# Surrogate-model predictions for materials that may not exist (not simulated directly)

With ML-r²SCAN, we obtain for TiGeF6 in C2/m an electron mass (along c) of 6.9 m_e.
Calculations on ZnGaBS4 in Cmcm with ML-r²SCAN yield an electron mass (along c) of 0.37 m_e.
Calculations on C₁₈H₁₃N₅ in No. 2 with ML-r2SCAN+rVV10 yield an electron mass (along c) of 4.3 m_e.
Calculations on C4H4KN3O5 in P21/c with ML-r2SCAN+rVV10 yield an electron mass (along c) of 4.7 m_e.